Ba₃TlInSn₃Pt₄ (space group Fmmm) by ML-r²SCAN → position of the reflectivity dip 444 nm
Hf₃SiP₂ (space group Immm) by ML-r²SCAN → position of the reflectivity dip 683 nm
ScVNiRu (space group Pmmm) by ML-r²SCAN → position of the reflectivity dip 485 nm
BaPtAs (space group C2/m) by ML-r2SCAN+rVV10 → position of the reflectivity dip 435 nm
MgDyRhIr (space group F-43m) by ML-r²SCAN → position of the reflectivity dip 414 nm
Ca₅Ag₂Ge (space group I4/mcm) by ML-r²SCAN → position of the reflectivity dip 557 nm
Ca10Hf2Mg3In3Sn2 (space group Fm-3m) by ML-r²SCAN → position of the reflectivity dip 553 nm
CaNi₄Ge₈ (space group I4/mmm) by ML-r²SCAN → position of the reflectivity dip 515 nm
SrLaRh4Al2 (space group R-3) by ML-r²SCAN → position of the reflectivity dip 523 nm
LaZr₂Ga₂ (space group I4/mmm) by ML-r²SCAN → position of the reflectivity dip 587 nm
La4W3Al (space group R-3m) by ML-r²SCAN → position of the reflectivity dip 535 nm
Zr₈Zn₂In₃Ga₁₁Cu₂ (space group P4/mmm) by ML-r²SCAN → position of the reflectivity dip 542 nm
Hf₄MgGaCoNi₅Pd₄ (space group R3) by ML-r²SCAN → position of the reflectivity dip 507 nm
Ru₂ZrSb (space group I4/mmm) by ML-r²SCAN → position of the reflectivity dip 566 nm
CaMgAs₂ (space group P4/nmm) by ML-r2SCAN+rVV10 → position of the reflectivity dip 550 nm
VNi₁₂AuZn₂ (space group I4/mmm) by ML-r²SCAN → position of the reflectivity dip 504 nm
FMgZn₂ (space group P6₃/mmc) by ML-r²SCAN → position of the reflectivity dip 559 nm
La2As2NSe (space group P4mm) by ML-r2SCAN+rVV10 → position of the reflectivity dip 534 nm
Sc₂RhS₂ (space group P6₃/mmc) by ML-r²SCAN → position of the reflectivity dip 577 nm
LaPdAl (space group P-62m) by ML-r²SCAN → position of the reflectivity dip 488 nm
MgSc₂Hf₃O₆ (space group C2/m) by ML-r²SCAN → position of the reflectivity dip 532 nm
Ti2Al6Ga3Pt2Au2 (space group P2/m) by ML-r²SCAN → position of the reflectivity dip 481 nm
CoBe₂ (space group P6/mmm) by ML-r²SCAN → position of the reflectivity dip 478 nm
MgAg2Al (space group P4/mmm) by ML-r²SCAN → position of the reflectivity dip 649 nm
Ca2Rh3PdZn4 (space group P-4m2) by ML-r²SCAN → position of the reflectivity dip 484 nm
Sc₃GaN (space group Pm-3m) by ML-r²SCAN → position of the reflectivity dip 455 nm
LaCoZnIn3 (space group Pmma) by ML-r²SCAN → position of the reflectivity dip 454 nm
BaCa4NiAg2 (space group I4mm) by ML-r²SCAN → position of the reflectivity dip 504 nm
Y2IrCu (space group P21/m) by ML-r²SCAN → position of the reflectivity dip 571 nm
AlNiAg₈ (space group I4/mmm) by ML-r²SCAN → position of the reflectivity dip 487 nm
SnP3S8 (space group P63mc) by ML-r²SCAN → position of the reflectivity dip 595 nm
Al14SbTe3Pt9 (space group C2/m) by ML-r²SCAN → position of the reflectivity dip 467 nm